Predictions of a model fitted to DFT for materials that may not exist

IrSnO₄ (Cmmm) by ML-r²SCAN+rVV10 => cohesive energy including spin-orbit coupling 4.98 eV atom⁻¹
VNi3 on BP(110) by ML-r²SCAN with HSE06 band edges (remark: this method failed a lab check) => Schottky barrier height for holes 0.65 eV
PtCoAs (Pnma) by ML-DFT-r2SCAN => ρ_calc 13.1 g cm⁻³
ZnMgS₂ (P3m1) by ML-r²SCAN shifted to the HSE06 gap+SOC => real refractive index (589 nm) 2.21